These calculated values have been blurred a little, so none is exact

We ran approximate hybrid DFT (HSE06) on N on O's site next to W on In's site in InGaZnO4 (space group P2/m) (an ordered alloy) (remark: N_O–W_In(+7) has rearranged away from the named sites; N_O–W_In(+7) may not be converged; N_O–W_In(+5) is lower with its parts further apart; the host may rearrange around N_O–W_In(+5); N_O–W_In(+5) may not be converged) and found that its (7+/5+) thermodynamic transition level below the conduction band edge is 1.94 eV.
When Al migration by the vacancy mechanism in SiC (space group F-43m) (3C, on Si's site, paired with a vacancy of Si, charge -2, unpaired electrons: 3) is calculated with approximate hybrid DFT (HSE06) (remark: The lowest form has the vacancy as far from the guest as the definition allows, so they may repel, and be kept together only by the definition; If the spin changes on the way, to 1 unpaired electrons, the barrier in r2SCAN could be as low as 3.68 eV; If the spin changes on the way, to 1 unpaired electrons, the barrier in HSE06 could be as low as 3.61 eV), the 3D migration barrier is 4.16 eV.
When F on O's site next to Sn on Ga's site in beta-Ga2O3 (space group C2/m) is calculated with approximate hybrid DFT (HSE06), the pairing energy (F_O^+ + Sn_Ga^+ + 2 e⁻ ⇌ (F_O–Sn_Ga)^0, > 0 is attractive) is -0.13 eV.
We ran approximate hybrid DFT (HSE06) on Ge on Zr's site next to La on Zr's site in monoclinic ZrO2 (space group P21/c) (remark: the host may rearrange around Ge_Zr–La_Zr(+1)) and found that its pairing energy (Ge_Zr^+ + La_Zr^0 ⇌ (Ge_Zr–La_Zr)^+, > 0 is attractive) is 0.54 eV.
We ran approximate DFT (r2SCAN) on interstitial F diffusion in bixbyite scandium oxide (charge state -1) and found that its 3D migration barrier is 2.58 eV.
We ran approximate hybrid DFT (HSE06) on C migration by the vacancy mechanism in HfSiO4 (space group I41/amd) (zircon-type, on O's site, paired with a vacancy of O, charge 0) (remark: In r2SCAN a form with the empty site further from the guest, or the host further rearranged, lies up to 0.8 eV below the lowest compact form) and found that its migration energy (E_m) parallel to [1 0 0] is 1.78 eV.
When interstitial Cr diffusion in α-quartz germanium dioxide (charge state +3, unpaired electrons: 3) is calculated with approximate hybrid DFT (HSE06), the migration energy (E_m) parallel to [0 0 1] is 0.53 eV.
When F_O–Sc_Hf in HZO (space group Pc) (chemically ordered alloy) is calculated with approximate hybrid DFT (HSE06), the (0/-) thermodynamic transition level above the valence band edge is 5.7 eV.
When interstitial O diffusion in ruthenium is calculated with approximate DFT (r2SCAN), the migration energy (E_m) parallel to [0 0 1] is 1.52 eV.
We ran approximate hybrid DFT (HSE06) on As_N–Mg_Ga in gallium nitride (remark: As_N–Mg_Ga can rearrange into a lower defect) and found that its pairing energy (As_N^0 + Mg_Ga^- ⇌ (As_N–Mg_Ga)^-, > 0 is attractive) is 0.23 eV.
When C on O's site next to Sn on Si's site in alpha-quartz SiO2 (space group P3221) is calculated with approximate hybrid DFT (HSE06) (remark: C_O–Sn_Si(+2) may not be converged; the host may rearrange around C_O–Sn_Si(+2)), the pairing energy (C_O^2+ + Sn_Si^0 ⇌ (C_O–Sn_Si)^2+, > 0 is attractive) is 2.92 eV.
When La on Al's site next to a vacancy of O in α-Al2O3 (space group R-3c) is calculated with approximate hybrid DFT (HSE06), the pairing energy (La_Al^0 + V_O^2- ⇌ (La_Al–V_O)^2-, > 0 is attractive) is 2.37 eV.